formula; functional; remark; static relative permittivity ε_r
a-(SiO2)0.781(MgO)0.177(Sc2O3)0.042; ML-r2SCAN meta-GGA; a learned potential made the glass; 5.44
a-B73P27 (at.%, mass density 2.680 g cm⁻³); ML-r2SCAN meta-GGA; a learned potential made the glass; 18.9
a-(Al2O3)0.504(ZrO2)0.331(SiO2)0.105(HfO2)0.06; ML-r2SCAN meta-GGA; a learned potential made the glass; 11.6
amorphous Hf49Ge26Ta25 oxide; ML-r2SCAN meta-GGA; a learned potential made the glass; 14.8
amorphous Bi76Sn13B11 oxide; ML-r2SCAN meta-GGA; a learned potential made the glass; 23.5
amorphous SiO2–MgO–B2O3 (48.1 mol% SiO2, 42.6 mol% MgO, 9.3 mol% B2O3); ML-r2SCAN meta-GGA; a learned potential made the glass; 6.11
a-Zr0.87Al0.13O0.774N0.774; ML-r2SCAN meta-GGA; a learned potential made the glass; 27.4
amorphous Sn57Ga23Mg20 oxide; ML-r2SCAN meta-GGA; a learned potential made the glass; 13.4
a-(SiO2)0.884(Nb2O5)0.053(HfO2)0.063; ML-r2SCAN meta-GGA; a learned potential made the glass; 4.85
amorphous Nb86Ni14 oxide; ML-r2SCAN meta-GGA; a learned potential made the glass; 23.1
a-(HfO2)0.52(TeO2)0.48; ML-r2SCAN meta-GGA; a learned potential made the glass; 17.1
a-Ti42Si36N22 (at.%, mass density 2.320 g cm⁻³); ML-r2SCAN meta-GGA; a learned potential made the glass; 16.7
a-(HfO2)0.561(Al2O3)0.152(ZrO2)0.22(Sc2O3)0.067; ML-r2SCAN meta-GGA; a learned potential made the glass; 17.7
a-(In2O3)0.408(SnO2)0.437(SiO2)0.085(TiO2)0.07; ML-r2SCAN meta-GGA; a learned potential made the glass; 15.4
amorphous Si69Al18Sc13 oxynitride with 32% N; ML-r2SCAN meta-GGA; a learned potential made the glass; 7.7
a-(SiO2)0.553(SrO)0.383(La2O3)0.064; ML-r2SCAN meta-GGA; a learned potential made the glass; 10.0